Surrogate-model predictions for possibly hypothetical materials (not calculations)

When CuInSn2Cl6 (space group R3) is calculated with ML-hybrid DFT (HSE06), the predicted band gap is 3.39 eV.

When GeS2(001) with a PtSn(10-11) overlayer is calculated with ML-r2SCAN+rVV10 (remark: this method failed a lab check), the work per unit area to separate the interface into two free surfaces is 0.71 J/m2.

We ran ML-r2SCAN+rVV10 on Cu3TaS4(100) with a SrF2(110) overlayer, fit 2 (remark: this method failed a lab check) and found that its work per unit area to separate the interface into two free surfaces is 0.63 J/m2.

We ran ML-DFT (r2SCAN) on the interchange of one Sr atom and one Hf atom in SrHfO3 (space group Pnma) (charge: 0) and found that its formation energy of a close antisite pair is 4.15 eV.

When Fe5H2F8 (space group C2/m) is calculated with ML-r2SCAN+U, the bulk modulus B_0 is 72 GPa.

We ran ML-r2SCAN with HSE06 band edges on AlGaN2(000-1) with a Mg3La overlayer (remark: this method failed a lab check) and found that its Schottky barrier to the conduction band is 1.48 eV.

When Cu2HgSiSe4(010) on Sb2Te3(0001) is calculated with ML-r2SCAN+rVV10 with HSE06 band edges, the valence band offset (Cu2HgSiSe4 relative to Sb2Te3) is -0.68 eV.

We ran ML-DFT (r2SCAN) on Nd2W3O12 (space group C2/c) and found that its bulk modulus B_0 is 72 GPa.

We ran ML-DFT (r2SCAN) on Ca4Zr3TiO12 (space group P4/mmm) and found that its hole effective mass is 1.90 mₑ.

When Sc2Ir4ZrGe3 (space group P-4m2) is calculated with ML-DFT (r2SCAN), the predicted band gap is 0.00 eV.

We ran ML-DFT (r2SCAN) on GaN(0001) with a ScIr overlayer and found that its interfacial energy γ is 1.30 J/m2.

When BaS(100) on InPS4(100) is calculated with ML-r2SCAN+rVV10 with HSE06 band edges, the valence band offset (BaS relative to InPS4) is 1.94 eV.